| compound | symmetry | functional | interband ε2 (1.5 eV) |
|---|---|---|---|
| Cu3Ga2Ge2 | Immm | ML-DFT-r2SCAN | 35.1 |